Estimated by a model fitted to DFT

According to ML-predicted HSE06, a F atom at an interstitial site beside W substituting for Zr in monoclinic ZrO2 has a binding energy (Fermi level at the conduction band's bottom) of -0.05 eV.
According to ML-predicted HSE06, the nearest-neighbour configuration of a single C atom replacing O and Fe substituting for Ga in monoclinic Ga2O3 has a binding energy (positive if they attract) (C_O(0) + Fe_Ga(0) → C_O–Fe_Ga(0)) of 0.02 eV.